Output of a DFT surrogate (not calculations).

Q: What does ML-r2SCAN give for NiZn on amorphous ZrO2 (remark: a learned potential made the glass; this method failed a lab check)?
A: The effective workfunction Φ_eff is 3.93 eV.